ML-PBEsol predicts that Hf3TaN (space group #123) has a phonon-limited resistivity at 300 K of 33 μΩ cm.
ML-r²SCAN predicts that BaSr2Cu9O12 (space group P21/m) (at 300 K) has an isotopically pure lattice thermal conductivity of 3 W/(m K).
ML-r2SCAN+rVV10 predicts that the V_{Cu}⁰ defect in Sr4CuAs3 (space group #194) (under copper-rich conditions) has a formation energy of 0.4 eV.
ML-r2SCAN+rVV10 predicts that the SrCl2 bilayer (remark: this method failed a lab check) has a work of separation of 0.27 J/m².